Estimated by a model fitted to DFT

Compound	Case	Functional	Result
ceria (CeO2)	complex of F substituting for O and substitutional In on the Ce sublattice	surrogate HSE06	binding energy of the +1 complex 0.31 eV
wurtzite GaN	extra F atom between lattice sites in the first coordination shell of interstitial Na	ML-estimated HSE06	charge-conserving binding energy for F_i(-1) + Na_i(+1) → F_i–Na_i(0) 0.85 eV
α-quartz SiO2	P_Si-H_i complex	estimated HSE06	binding energy (positive if they attract) (between neutral defects) 4.17 eV
cassiterite (SnO2)	one Se atom in place of a host O atom in the first coordination shell of P substituting for Sn	surrogate HSE06	association energy for P_Sn(+1) + Se_O(+2) → P_Sn–Se_O(+3) 0.25 eV